None of the values below was calculated or measured; each is a machine-learned estimate of what the named method would yield. Some random noise has been added.

In ML-predicted HSE06, the pairwise binding energy associated with the N_i defect directly beside a single Br atom replacing O in TiO2 (I41/amd) (remark: all defects neutral) is about 1.8 eV.
The ML-predicted HSE06 value of the neutral-pair binding energy (positive when the pair is more stable than its separate neutral parts) for Cl occupying one O site in the first coordination shell of a single S interstitial in Al2O3 (R-3c) is 3.56 eV.
The ML-predicted r2SCAN functional places the interfacial dopant segregation energy for Si at a site normally held by Ge placed at the Hf2Cu (relaxed from COD 1524980)-on-Ge(001) interface (remark: an idealized interface) at -0.3 eV.
ML-predicted r2SCAN puts the interfacial dopant segregation energy for the Co_i defect at an interface site in the NbC/Si(001) stack (remark: an idealized interface) at -3.03 eV.
For the Cr_i defect in the interfacial region of Ni/SiGe(110) (remark: an idealized interface), the dopant segregation energy (positive if the dopant prefers the semiconductor interior to every interface site) expected from ML-predicted r2SCAN is -1.83 eV.
For reference, the ML-predicted HSE06 binding energy (neutral pair relative to its separate neutral parts, positive if bound) for Cd on the Ge sublattice and a vacancy left by a missing Ge atom on neighbouring sites in SiGe is 2.4 eV.
Using ML-predicted HSE06, we find that the pairwise binding energy for a pair of adjacent defects in Ge (Fd-3m) comprising Ni on the Ge sublattice and a single Be atom replacing Ge (remark: all defects neutral) is -0.2 eV.
Evaluating the interfacial segregation energy (energy at the preferred interface site, taking the semiconductor interior as zero) for Te occupying one Si site at an interface site in the Sc3Si5 (AlB2 type with ordered vacancies)/Si(001) stack (remark: an idealized interface) with ML-predicted r2SCAN gives -2.5 eV.
The ML-predicted HSE06 data give the binding energy for the Te vacancy adjacent to P on the Cd sublattice in CdTe (F-43m) (remark: all defects neutral) as about 1.8 eV.
The ML-predicted HSE06 functional places the pair binding energy (energy of the isolated neutral defects minus that of the neutral pair) for the Ta interstitial and the Ru_i defect on neighbouring sites in HfO2 (P21/c) at 0.43 eV.
